Machine-learning estimates, not calculations

Fm-3m Ag(111) grown on I-42d CuInS$_{2}$(101) was studied in ML-predicted r2SCAN+rVV10 (remark: this method failed a lab check: work of separation), where its separation work equals 1.1 J m-2. Pm-3m ThTe(110) grown on Pa-3 PdSb$_{2}$(110) was studied in ML-predicted r2SCAN+rVV10, where its separation work equals 2 J m-2. I4/mmm NbPd$_{3}$(101) grown on Fm-3m BaF$_{2}$(111) was studied in ML-predicted r2SCAN+rVV10 (remark: this method failed a lab check: work of separation), where its separation work equals 1.1 J m-2. Within ML-predicted r2SCAN+rVV10, P6$_{3}$/mmc PtSb(10-11) grown on P6$_{3}$/mmc Mo$_{2}$GaC(10-10) is found to have a separation work of 1.8 J m-2.